Properties predicted by machine learning for possibly hypothetical materials:

| Formula | Space group | Theory | n |
|---|---|---|---|
| Co4 O8 Yb1 | #14 | ML-HSE06 | 2.5 |
| As4 Mg1 Sn2 Zn1 | #38 | ML-HSEsol, of the electrons alone, at long wavelengths | 3.3 |
| Ca1 O8 S2 Sr1 | #126 | ML-HSE06 | 1.61 |
| Cu2Ni4Sn3F24 | Cc | ML-HSE06 | 1.50 |
| O6 Si2 Zr1 | #162 | ML-r2SCAN, of the electrons alone, at long wavelengths | 2.0 |
| K1 O2 Pu1 | #65 | ML-r2SCAN+U and HSE06 | 2.0 |
| B3 Hf9 Mg2 N9 O15 Ra4 | #1 | ML-HSE06, of the electrons alone, at long wavelengths | 2.0 |
| Cs4 S1 Se3 Te2 | #6 | ML-HSE06 | 2.2 |
| Mg1 O6 Pt1 Te1 | #163 | ML-r2SCAN | 2.1 |
| Ba5 Co4 O17 Ti3 | #2 | ML-HSE06 | 2.2 |
| Hf1 Nb1 O6 Sc2 | #146 | ML-HSE06 | 2.3 |
| P2 S7 Sn1 | #70 | ML-r2SCAN and r2SCAN+rVV10 | 2.3 |